Machine-learning estimates, not calculations

ML-predicted r2SCAN+rVV10 run on hexagonal Sm(0001)/L10 NbIr(101) stack finished: work of separation per unit area = 3.5 J/m2
ML-predicted r2SCAN+rVV10 run on hexagonal Tm(0001)/trigonal La2O3(01-11) stack (remark: this method failed a lab check: work of separation) finished: work of separation per unit area = 1.7 J/m2
ML-predicted r2SCAN+rVV10 run on WC-type MoP(10-11)/orthorhombic CaTi2O4(010) stack finished: work of separation per unit area = 2.2 J/m2
ML-predicted r2SCAN+rVV10 run on I41/amd Sn(110) on F-43m BP(111)A (remark: this method failed a lab check: work of separation) finished: work of separation per unit area = 1.5 J/m2
ML-predicted r2SCAN+rVV10 run on L12 NbRh3(100)/anti-ThCr2Si2-type Gd2BiO2(101) stack finished: work of separation per unit area = 2.4 J/m2
ML-predicted r2SCAN+rVV10 run on Heusler Co2MnSn(111)/hexagonal Cr2AlC(0001) stack finished: work of separation per unit area = 5.2 J/m2
ML-predicted r2SCAN+rVV10 run on orthorhombic YSi(111)/rhombohedral Ni3C(10-14) stack finished: work of separation per unit area = 3.7 J/m2
ML-predicted r2SCAN+rVV10 run on Fm-3m Al(100) on Pnma PdSi(111) finished: work of separation per unit area = 2.5 J/m2
ML-predicted r2SCAN+rVV10 run on Pm-3m SrMg(110) on Pm-3n Mo3Si(100) finished: work of separation per unit area = 2.2 J/m2
ML-predicted r2SCAN+rVV10 run on tetragonal Pd4Se(100)/rhombohedral ZnTiO3(0001) stack (remark: this method failed a lab check: work of separation) finished: work of separation per unit area = 1.4 J/m2
ML-predicted r2SCAN+rVV10 run on R-3m Y2C(0001) on I4/mmm Ca4P2O(110) (remark: this method failed a lab check: work of separation) finished: work of separation per unit area = 0.6 J/m2
ML-predicted r2SCAN+rVV10 run on C54-type TiSi2(010) covered by Mg(0001) (remark: this method has passed no lab check, and failed one on pairs that react) finished: interface separation energy = 1.7 J/m2